Machine-learning estimates for known or invented materials (not calculations).

1. RbAs4O6I [P21/c], at 300 K: ML-r²SCAN isotopically pure κ_ph 1.23 W m⁻¹ K⁻¹
2. GeTa2O6 [Cc], at 300 K: ML-r²SCAN isotopically pure κ_ph 5.7 W m⁻¹ K⁻¹
3. Sr2La2BiAs2O13 [C2]: ML-r²SCAN Tr(κ_L)/3 of the isotopically pure material at 300 K (BTE, r2SCAN functional) 1.63 W m⁻¹ K⁻¹
4. HgZnTe2 [P-4m2]: ML-r2SCAN+rVV10 Tr(κ_L)/3 of the isotopically pure material at 300 K (BTE, r2SCAN functional) 1.45 W m⁻¹ K⁻¹
5. Sr2BAs2Cl [Pnma], at 300 K: ML-r²SCAN isotopically pure κ_ph 1.89 W m⁻¹ K⁻¹
6. Al2MnO4(AsO4) [I-4m2], at 300 K: ML-r2SCAN+U isotopically pure κ_ph 8.6 W m⁻¹ K⁻¹
7. PbZn31S32 [C2221]: ML-r²SCAN Tr(κ_L)/3 of the isotopically pure material at 300 K (BTE, r2SCAN functional) 7.9 W m⁻¹ K⁻¹
8. Fe5Ag3Ge5Rh2O20 [P-1], at 300 K: ML-r2SCAN+U isotopically pure κ_ph 2.88 W m⁻¹ K⁻¹
9. CdZn3Te4 [Pmn21], at 300 K: ML-r2SCAN+rVV10 isotopically pure κ_ph 6.7 W m⁻¹ K⁻¹
10. MnBS2 [P21], at 300 K: ML-r²SCAN isotopically pure κ_ph 5.0 W m⁻¹ K⁻¹
11. Ba10Na7AlP10 [P-62m], at 300 K: ML-r2SCAN+rVV10 isotopically pure κ_ph 1.32 W m⁻¹ K⁻¹
12. Ba6Sr2LiTaS10 [P1], at 300 K: ML-r2SCAN+rVV10 isotopically pure κ_ph 1.62 W m⁻¹ K⁻¹